Estimates, from a fitted model

For each compound: ML-estimated effective electron mass [m_e]; ML-estimated dielectric constant ε_∞; ML-estimated coefficient of thermal conductivity [W/(m K)]; ML-estimated formation enthalpy [eV/atom]
K3Na3Ti2S7: 2.78 3.9 1.3 -1.47
Cd1.15La0.425In1.275Sn0.15O4: 0.260 4.2 2.8 -1.99
LiHSe: 0.419 3.4 3.6 -0.73
TiAs2H6O10: 4.50 3.0 1.8 -1.51